1. AcCuOS(102) surface (P4/nmm), from the bulk band edges: ML-HSE ionization energy 4.24 eV
2. Ni₃HfO₅(112) surface (Pmma), from the bulk band edges: ML-r²SCAN+U ionization energy 5.68 eV
3. HgPdF5 (C2/c), (110) surface, from the bulk band edges: ML-r²SCAN ionization energy 7.77 eV
4. SrSn(AsO₄)₂(112̄) surface (C2/m), from the bulk band edges: ML-HSE ionization energy 8.93 eV